Rough figures, taken from calculations and perturbed at random.

For a pair made of a Li-for-Al substitution and a Ti-for-Al substitution in wurtzite AlN (P6₃mc, #186), the (+/0) charge transition level above the VBM expected from approximate r2SCAN is about -0.35 eV.
The short answer is that the approximate r2SCAN (+/0) charge transition level above the VBM for a pair made of a C-for-O substitution and a N-for-O substitution in ferroelectric orthorhombic HfO₂ is 2.4 eV.
Note that the approximate HSE06 (0/−) charge transition level above the VBM for Fe on Ga's site next to P on N's site in wurtzite GaN (P63mc) is about 2.5 eV.
If approximate r2SCAN is used for a pair made of an interstitial H atom and an interstitial N atom in 4H-CSi, the resulting (+/0) charge transition level above the VBM is 0.03 eV.
For a Sc-for-Hf substitution in monoclinic HfO₂ (P2₁/c, #14) (remark: the host may rearrange around Sc_Hf(+1)), the (+/0) charge transition level above the VBM expected from approximate HSE06 is 0.0 eV.
The short answer is that the approximate HSE06 (2−/3−) charge transition level above the VBM for a Ga vacancy defect in zinc blende GaSb (F-43m, #216) is -0.20 eV.
According to approximate r2SCAN, the (3−/4−) charge transition level above the VBM for an oxygen–yttrium divacancy in cubic O₃Y₂ (remark: at or just beyond a band edge in HSE06) equals about 5.35 eV.
The approximate PBE0 (−/2−) charge transition level above the VBM for a pair made of a Ta-for-Hf substitution and an Y-for-Hf substitution in baddeleyite-type HfO₂ is about 6.18 eV.
Turning to a N-for-O substitution in rutile GeO₂ (remark: the host may rearrange around N_O(+4)), the approximate HSE06 (4+/0) charge transition level above the VBM amounts to 0.13 eV.
This section concerns Re on Mo's site next to a vacancy of Mo in 2H-MoS2 (P63/mmc), whose (0/−) charge transition level above the VBM in approximate HSE06 is -0.4 eV.
Property: (2+/+) charge transition level above the VBM; system: a pair made of a Cl-for-O substitution and a F-for-O substitution in monoclinic O₂Zr (P2₁/c, #14); approximate PBE0 value: 4.96 eV.
The approximate HSE06 (+/−) charge transition level above the VBM for a P-for-Si substitution in sinoite (N₂OSi₂) is 5.02 eV.
For a pair made of a Mg-for-Hf substitution and a Ta-for-Hf substitution in ferroelectric orthorhombic HfO₂ (remark: the host may rearrange around Mg_Hf–Ta_Hf(+2); the host may rearrange around Mg_Hf–Ta_Hf(+1); a lower state of Mg_Hf–Ta_Hf(+2) may be missing), we find the approximate r2SCAN (2+/+) charge transition level above the VBM to be 0.1 eV.
For a system consisting of a pair made of a C-for-O substitution and a Hf-for-In substitution in c-In₂O₃ (remark: the host may rearrange around C_O–Hf_In(+5); C_O–Hf_In(+5) may not be converged; C_O–Hf_In(+2) has rearranged away from the named sites), the approximate PBE0 (5+/2+) charge transition level above the VBM is 2.62 eV.
Result for a pair made of Si on the Hf site and a Hf vacancy defect in hafnon (HfO₄Si), approximate PBE0 level, (0/−) charge transition level above the VBM: 2.2 eV.
The (4+/2+) charge transition level above the VBM that approximate PBE0 assigns to N on O's site next to interstitial H in α-Al2O3 (R-3c) (remark: N_O–H_i(+4) may not be converged; the host may rearrange around N_O–H_i(+4)) is about 0.92 eV.
For the (+/0) charge transition level above the VBM of a pair made of a Ge-for-Al substitution and a Zn-for-Al substitution in alpha-Al₂O₃, approximate PBE0 yields 0.66 eV.
Approximate r2SCAN predicts the (+/0) charge transition level above the VBM for Mg on Hf's site next to Sc on Hf's site in monoclinic HfO2 (P21/c) (remark: the host may rearrange around Mg_Hf–Sc_Hf(+1)) to be -0.09 eV.
